Estimates for ideal, clean interfaces

compound, method, remark, result
I-43d Cu15Si4(110) on P6222 NbGe2(10-10), ML-r²SCAN+rVV10, -, interface separation energy 3.05 J m-2
MoB(001) on top of Ti5Si3(10-10), ML-r²SCAN+rVV10, -, interface separation energy 4.63 J m-2
MgAu(111) on top of NiGe(101), ML-r²SCAN+rVV10, -, interface separation energy 2.06 J m-2
YPd3(111) on top of SiO2(001) [I-42d], ML-r²SCAN+rVV10, this method failed a lab check: work of separation, interface separation energy 2.25 J m-2
Ir(111)/rock salt-type ZrN(001), ML-r²SCAN+rVV10, "this method has passed no lab check, and failed one on pairs that react", work of interfacial separation per unit area 3.76 J m-2
LaMg(110) on top of Sr3GeO(100), ML-r²SCAN+rVV10, this method failed a lab check: work of separation, interface separation energy 0.7 J m-2
Zr2Ni(101) on top of CuAu(101), ML-r²SCAN+rVV10, -, interface separation energy 3.51 J m-2
ZrSe3(001) on top of LaTaO4(100), ML-r²SCAN+rVV10, -, interface separation energy 0.49 J m-2
Cr3Si(111) on top of NaF(100), ML-r²SCAN+rVV10, this method failed a lab check: work of separation, interface separation energy 0.93 J m-2
Pnma NiSi(111) on R-3m CaGa2As2(10-14), ML-r²SCAN+rVV10, this method failed a lab check: work of separation, interface separation energy 1.73 J m-2
TaSi2(0001) on top of hexagonal MoS2(0001), ML-r²SCAN+rVV10, this method failed a lab check: work of separation, interface separation energy 0.75 J m-2
RbGeI3(110) on top of BiInO3(010), ML-r²SCAN+rVV10, -, interface separation energy 0.44 J m-2
K3Bi(0001) on top of K3Sb(0001), ML-r²SCAN+rVV10, -, interface separation energy 0.51 J m-2
TiSi2(010) [Cmcm] on top of SrMoO4(001), ML-r²SCAN+rVV10, this method failed a lab check: work of separation, interface separation energy 1.14 J m-2
Ir(111) on top of SiC2N4(110), ML-r²SCAN+rVV10, this method failed a lab check: work of separation, interface separation energy 0.64 J m-2
CuBr(111)A on top of LaOF(101), ML-r²SCAN+rVV10, -, interface separation energy 0.7 J m-2